Neural-network predictions for materials that may not exist.

Hf2ZrO in Cc, (010) surface
functional: ML-DFT (r2SCAN)
work function φ: 3.7 eV

junction between In$_{x}$Ga$_{1-x}$P (x = 0.125) and In$_{0.6875}$Ga$_{0.3125}$As$_{0.75}$Sb$_{0.25}$, pseudomorphic on InP(001)
functional: ML-HSE06+SOC
remark: this method failed a lab check
valence band discontinuity ΔE$_{v}$ (positive if higher in In$_{0.125}$Ga$_{0.875}$P): -0.5 eV

C$_{14}$H$_{18}$CdO$_{12}$Se$_{2}$ in P$\bar{1}$
functional: ML-r2SCAN+rVV10
modulus of rigidity (G): 9 GPa

amorphous Ti42Si38Ta20 oxynitride with 37% N
functional: an ML model of a learned potential
mass density (ρ): 4.6 g/cm3

junction between LaScO$_{3}$ and KTaO$_{3}$, pseudomorphic on CaZr$_{0.5}$Sn$_{0.5}$O$_{3}$(001)
functional: an ML model of a dielectric-dependent hybrid+SOC
remark: this method failed a lab check
conduction band discontinuity ΔE$_{c}$ (positive if higher in KTaO$_{3}$): -2.6 eV

calcium metagermanate in C2/c, (130) face
functional: ML-DFT (r2SCAN)
surface energy σ: 0.9 J/m²

Bi1 La1 Te3 in R3m, As on the Te site (As$_{Te}$), in the growth that favours it most
functional: ML-r2SCAN+rVV10 with HSE06 band edges
remark: further charges may be stable
formation energy ΔE$_{f}$ with the Fermi level at the center of the bandgap: 0.3 eV

Ba4 Ca12 La1 S16 Sb1 in P$\bar{1}$, neutral S vacancy defect (v$_{S}$), S-rich
functional: ML-r2SCAN+rVV10
formation energy: 5.3 eV

In4 La5 Na5 Te4 in Cmce
functional: ML-DFT (r2SCAN)
plasma energy: 1.4 eV

ordered As$_{2}$TeS$_{2}$ in I4$_{1}$/amd, As vacancy defect (v$_{As}$), in the growth that favours it most
functional: ML-r2SCAN+rVV10 with HSE06 band edges
remark: further charges may be stable
formation energy ΔE$_{f}$ with the Fermi level at the center of the bandgap: 0.7 eV

junction between β-(Al$_{x}$Ga$_{1-x}$)$_{2}$O$_{3}$ (x = 0.375) and β-Al$_{0.25}$In$_{0.25}$Ga$_{1.5}$O$_{3}$, pseudomorphic on β-AlIn$_{0.25}$Ga$_{0.75}$O$_{3}$(001)
functional: an ML model of a dielectric-dependent hybrid+SOC
remark: this method failed a lab check
conduction band discontinuity ΔE$_{c}$ (positive if higher in β-Al$_{0.25}$In$_{0.25}$Ga$_{1.5}$O$_{3}$): -0.7 eV

junction between Zn$_{x}$Cd$_{1-x}$Se (x = 0.5) and In$_{x}$Al$_{1-x}$As (x = 0.125), pseudomorphic on InP(001)
functional: ML-HSE06+SOC
remark: this method failed a lab check
conduction band discontinuity ΔE$_{c}$ (positive if higher in In$_{0.125}$Al$_{0.875}$As): 0.6 eV

aluminium orthoborate in I$\bar{4}$m2
functional: ML-DFT (r2SCAN)
isotopically pure average lattice thermal conductivity at 300 K (r2SCAN, BTE): 52 W/(m·K)

hafnium digermanide in P$\bar{4}$m2, (100) face
functional: ML-DFT (r2SCAN)
surface energy σ: 1.3 J/m²

Pm-3m SrHg(100) on Pm-3m SrTiO3(110)
functional: ML-r2SCAN+rVV10 with HSE06 band edges
remark: this method failed a lab check
E$_{c}$ − E$_{F}$ at the interface: 0.1 eV

R-3m PdCoO2(0001) on P42/nmc ZrO2(100), fit 4
functional: ML-r2SCAN+rVV10
remark: this method failed a lab check
interfacial work of separation: 2.3 J/m²

P63/mmc NiSb(10-10) on Ima2 Sr2In2O5(100)
functional: ML-r2SCAN+rVV10 with HSE06 band edges
remark: this method failed a lab check
E$_{c}$ − E$_{F}$ at the interface: 0.9 eV

AuCa in contact with a-Al$_{2}$O$_{3}$
functional: ML-DFT (r2SCAN)
remark: a learned potential made the glass
unrelaxed interfacial separation energy per unit area: 2.0 J/m²

I4/mcm CoSn2(101) on F-43m InSb(110)
functional: ML-r2SCAN+rVV10 with HSE06 band edges
remark: this method failed a lab check
E$_{c}$ − E$_{F}$ at the interface: -0.2 eV

Er2 Hg3 O40 Ru12 Ti2 in R$\bar{3}$m
functional: ML-DFT (r2SCAN)
bulk modulus B$_{0}$: 145 GPa

Pnnm CuSe2(101) on Pnma Ca2Ge(001)
functional: ML-r2SCAN+rVV10 with HSE06 band edges
remark: this method failed a lab check
E$_{c}$ − E$_{F}$ at the interface: 0.8 eV

SiV3(ReO4)6 in R3
functional: ML-hybrid DFT (HSE06)
estimated band gap: 0.2 eV

Cu1 Pt3 Sr4 in Pmm2, (100) face
functional: ML-RPBE
ΔE$_{ads}$(HCOO) at the RPBE level: -2.8 eV

P63/mmc Mo2GaC(0001) on Fm-3m Rh(111)
functional: ML-r2SCAN+rVV10
remark: this method failed a lab check
interfacial work of separation: 5.8 J/m²